{"compound": "cubic PdTi6Sb", "space_group": "#200", "method": "ML-DFT-r2SCAN", "resistivity ρ at 300 K [uOhm cm]": 92}
{"compound": "cubic Co21Sc2B6", "space_group": "#225", "system": "(331) surface", "method": "ML-DFT-r2SCAN", "workfunction [eV]": 4.24}